Al2Pt3Ni2 (Ibam); ML-r2SCAN meta-GGA; electron-phonon resistivity at 300 K 20 μΩ·cm
Cd2Ti9B9N10 (P4mm); ML-r2SCAN meta-GGA; electron-phonon resistivity at 300 K 27 μΩ·cm
RhPdSn4CaSr3 (P-3m1); ML-r2SCAN meta-GGA; electron-phonon resistivity at 300 K 44 μΩ·cm
AlIr2 (Pnma); ML-r2SCAN meta-GGA; electron-phonon resistivity at 300 K 36 μΩ·cm
CoPrGeH2 (P63/mmc); ML-r2SCAN meta-GGA; electron-phonon resistivity at 300 K 45 μΩ·cm
InP2Te4 (R-3m); ML-r2SCAN meta-GGA; electron-phonon resistivity at 300 K 121 μΩ·cm
Ti6C2Sb (P42/mnm); ML-r2SCAN meta-GGA; electron-phonon resistivity at 300 K 55 μΩ·cm
RuMg2Y2 (I4/mmm); ML-r2SCAN meta-GGA; electron-phonon resistivity at 300 K 14 μΩ·cm
Ni2Ta (I-43m); ML-GGA-PBEsol; electron-phonon resistivity at 300 K 47 μΩ·cm
VPd2Te6 (C2/m); ML-PBEsol+SOC; electron-phonon resistivity at 300 K 96 μΩ·cm
PtGa2 (I4/mmm); ML-r2SCAN meta-GGA; electron-phonon resistivity at 300 K 13 μΩ·cm
FeOs3Au8 (P63/mmc); ML-r2SCAN meta-GGA; electron-phonon resistivity at 300 K 26 μΩ·cm
Ga4As3S (I-42m); ML-r2SCAN meta-GGA; electron-phonon resistivity at 300 K 46 μΩ·cm
Ti5Te4 (I4/m); ML-GGA-PBEsol; electron-phonon resistivity at 300 K 125 μΩ·cm
CaGe2 (P63/mmc); ML-r2SCAN meta-GGA; electron-phonon resistivity at 300 K 49 μΩ·cm
CaNiPdGa2 (P-6); ML-r2SCAN meta-GGA; electron-phonon resistivity at 300 K 21 μΩ·cm
Bi2CrTi6 (P-62m); ML-r2SCAN meta-GGA; electron-phonon resistivity at 300 K 141 μΩ·cm
dimagnesium stannide (Im-3m); ML-r2SCAN meta-GGA; electron-phonon resistivity at 300 K 37 μΩ·cm
Rh4Ir8Al3Be9 (Im-3m); ML-GGA-PBEsol; electron-phonon resistivity at 300 K 5 μΩ·cm
RuGaHf2 (P21/m); ML-r2SCAN meta-GGA; electron-phonon resistivity at 300 K 50 μΩ·cm
ZnRhSr (Pnma); ML-r2SCAN meta-GGA; electron-phonon resistivity at 300 K 24 μΩ·cm
Al2Mn4Zr9Hf3Ge10C6 (P4/mmm); ML-GGA-PBEsol; electron-phonon resistivity at 300 K 74 μΩ·cm
Au2PdK2 (Immm); ML-r2SCAN meta-GGA; electron-phonon resistivity at 300 K 16 μΩ·cm
Rh4Cu3Ge (I4/mmm); ML-r2SCAN meta-GGA; electron-phonon resistivity at 300 K 12 μΩ·cm
NbAgSe2 (P63/mmc); ML-r2SCAN meta-GGA; electron-phonon resistivity at 300 K 76 μΩ·cm
BaMg2Sr (Cmcm); ML-r2SCAN meta-GGA; electron-phonon resistivity at 300 K 52 μΩ·cm
scandium monoantimonide (Fm-3m); ML-r2SCAN meta-GGA; electron-phonon resistivity at 300 K 18 μΩ·cm
Gd8Cr12Si15 (Imma); ML-r2SCAN meta-GGA; electron-phonon resistivity at 300 K 139 μΩ·cm
Nb7C (Amm2); ML-r2SCAN meta-GGA; electron-phonon resistivity at 300 K 37 μΩ·cm
Zr6Si5 (Ibam); ML-r2SCAN meta-GGA; electron-phonon resistivity at 300 K 115 μΩ·cm
CuMg4Ca (Pmma); ML-r2SCAN meta-GGA; electron-phonon resistivity at 300 K 12 μΩ·cm
Co7Ge4 (Cmcm); ML-GGA-PBEsol; electron-phonon resistivity at 300 K 72 μΩ·cm